* Ni2PdZn3 (P4/mmm): ML-DFT-r2SCAN incompressibility 166 GPa
* BeSi4O9 (Aem2): ML-DFT-r2SCAN incompressibility 54 GPa
* gallium aluminum phosphide (GaAl2P3) (Cc): ML-r2SCAN+rVV10 incompressibility 92 GPa
* Li2Hf(OH)6 (R-3): ML-r2SCAN+rVV10 incompressibility 40.8 GPa
* intermetallic Ni5Ga (P-62m): ML-r2SCAN+rVV10 incompressibility 213 GPa
* Ca2Nb2O7 (calcium pyroniobate) (Cmcm): ML-DFT-r2SCAN incompressibility 141 GPa
* Ni4SbAl (Pmma): ML-DFT-r2SCAN incompressibility 165 GPa
* CCl2F2 (Fdd2): ML-DFT-r2SCAN incompressibility 8.0 GPa
* intermetallic Ta11Nb9Sn6Pd4 (C2): ML-DFT-r2SCAN incompressibility 184 GPa
* Rb2AlI6O18 (R-3): ML-r2SCAN+rVV10 incompressibility 36.8 GPa
* FeNiPb6TlGe6O21 (R-3): ML-DFT-r2SCAN incompressibility 58 GPa
* Hf2TiSe6 (Cmmm): ML-r2SCAN+D4 incompressibility 33.9 GPa
* magnesium zinc mercury selenide (Mg4ZnHg7Se12) (Pc): ML-DFT-r2SCAN incompressibility 50.4 GPa
* ZnSnS3O12 (R3c): ML-DFT-r2SCAN incompressibility 68 GPa
* CuCdO2 (I41/a): ML-r2SCAN+U incompressibility 146 GPa
* nickel cadmium germanide (Ni3CdGe2) (P6/mmm): ML-DFT-r2SCAN incompressibility 139 GPa
* Ga3V4TaZr3La (P-6m2): ML-DFT-r2SCAN incompressibility 100 GPa
* titanium platinum arsenide (TiPt5As) (P4/mmm): ML-DFT-r2SCAN incompressibility 217 GPa
* Ag6PtO8S (Pm): ML-DFT-r2SCAN incompressibility 79 GPa
* Au17Mn36As18S (P-6m2): ML-DFT-r2SCAN incompressibility 92 GPa
* ZrPd6Zn5 (Cmmm): ML-DFT-r2SCAN incompressibility 158 GPa
* intermetallic Lu2Zn2PdPt (P3m1): ML-DFT-r2SCAN incompressibility 110 GPa
* Al2GaIr2CoTi3 (Amm2): ML-DFT-r2SCAN incompressibility 185 GPa
* scandium zirconium nitride (ScZr2N3) (C2/m): ML-DFT-PBEsol incompressibility 253 GPa